Estimates, from a fitted model

# ML-estimated highest zone-center phonon frequency [wavenumbers]; ML-estimated linear thermal expansion coefficient [10⁻⁶/K]; ML-estimated isotropic shear modulus [GPa]; ML-estimated thermal conductivity [W/(m K)]
Na$_2$Pr$_2$Hf$_2$N$_2$O$_{11}$, 1113 13.8 49.1 1.52
SmMoAsP2, 422 9.6 71 6.5
LaTlIn$_2$, 132 17.3 23.6 34.0
Ca$_2$Fe$_{0.8}$Ru$_{0.2}$H$_6$, 1804 16.3 45.4 3.49
CrS$_2$B$_6$H$_6$N$_4$, 2846 16.3 17.0 5.4
RbNaTeO4, 799 24.3 21.7 1.78
Zn$_2$GeS$_4$, 401 8.4 26.6 3.53
SrAu$_2$F$_8$, 616 23.3 9.2 1.00
Rb$_2$Si$_4$S$_9$, 629 20.7 11.1 1.59
tetragonal TlTe$_2$Br$_5$ (I4/mcm), 201 32.4 7.8 0.479
CaPd$_6$Ru$_3$, 258 10.5 73 30.3
Pr$_6$Br$_{13}$, 181 23.7 11.3 0.88
As$_{1.62}$Sb$_{0.38}$O$_3$, 829 27.3 16.1 1.67
Y$_2$MgIrO$_6$, 691 8.2 69 4.01
Rb$_6$CdSi$_3$Bi$_2$S$_{13}$, 564 22.2 13.4 0.469
F, 1108 44.1 3.52 2.33
BaYb4Co2Mo4O18, 780 9.3 63 2.54
V$_3$Ni$_2$, 339 11.4 76 11.7
Eu(FeO)3, 563 13.2 52 2.54
CaBeCl$_4$, 566 22.5 10.4 1.83
GeP2S6, 608 19.1 8.8 2.84
Y$_{0.4}$Er$_{1.6}$SO$_2$, 494 9.4 69 6.2
CsLi$_2$FeO$_3$, 739 19.3 27.8 2.08
Nb$_{3.64}$Ge$_{0.36}$, 248 8.3 59 11.4
Zr$_2$PdN$_2$, 593 8.6 99 13.8
tetragonal Ga$_4$SnPb$_4$S$_{12}$ (P$\bar{4}$2$_1$c), 412 11.6 18.0 0.67
HfWO$_4$, 756 4.5 97 5.2
CaTb$_2$CrO$_7$, 855 9.3 50.0 1.98
AgI2·2H2O, 2695 28.5 6.4 0.77
GdBiGe, 191 13.9 34.5 7.6
BaZr$_{0.87}$In$_{0.13}$O$_{2.95}$, 723 8.0 89 3.46
AsFeMoO$_7$, 1036 6.5 29.1 3.11